# ML estimates for possibly hypothetical materials

1. NbCuZn (I4/mmm, no. 139): ML-r2SCAN Debye velocity 2.97 km/s
2. Zr$_{3}$Al$_{16}$Fe$_{7}$Sb$_{3}$ (Fm$\bar{3}$m, no. 225): ML-r2SCAN imaginary dielectric function ε$_{2}$ (interband only) at 1.5 eV 25.8